Learned estimates of DFT results for possibly hypothetical materials (not first-principles results):

formula  space group  case  method  remark  result
CaPtH₆  P1̄  temperature: 300  ML-r2SCAN  -  isotopically pure average lattice thermal conductivity at room temperature (r2SCAN, BTE) 2.58 W/m·K
CsHf₄S₈  R3̄m  neutral sulfur-site vacancy (V_{S}), S-rich  ML-r2SCAN+rVV10  -  energy of formation 4.40 eV
Ho₂Al₂Sn  Cm  -  ML-HSE06  4f levels left out  estimated band gap 0.00 eV
In₃S₂Se₂  C2/m  -  ML-r2SCAN+rVV10  -  bulk modulus 50.5 GPa
amorphous As17Nb14Se69  -  -  ML-r2SCAN+rVV10  a learned potential made the glass  mass per unit volume 4.49 g/cm3
ZrPt₃/GaN(0001) stack  -  -  ML-r2SCAN with HSE06 band edges  this method failed a lab check  n-type barrier height 1.32 eV
BH₉C₁₆O₄F₆  Imm2  -  ML-r2SCAN+rVV10  -  effective mass (holes) 5.7 m_e
SeO₂ (selenious anhydride)  Pbcn  (110) surface plane  ML-r2SCAN  -  ionization potential (IP) 7.46 eV
Zn2Si  Pnma  (112) surface  ML-r2SCAN  -  electron work function 4.40 eV
BaGeO₂(SO₄)  P1  -  ML-r2SCAN+rVV10  -  CBM effective mass 0.64 m_e
C₁₁H₈P₃NiS₄  P1̄  -  ML-r2SCAN+rVV10  -  CBM effective mass 7.9 m_e
amorphous Pt91Bi9 oxynitride with 42% N  -  -  ML-r2SCAN  a learned potential made the glass  εs 17.7
Sr2HfO4  Cmce  V on Hf's site  ML-r2SCAN with HSE06 band edges  further charges may be stable  trap level Et − Ev (0/-1) 3.37 eV
TaPt2 on Si(111), with segregated Te  -  -  ML-r2SCAN  -  interfacial energy 0.51 J/m2
GaNdWS₅  Pm  -  ML-r2SCAN+rVV10  -  E_f -1.20 eV per atom
YAlGa₂SiO₇  P1  -  ML-r2SCAN  -  optical permittivity ε_opt 3.51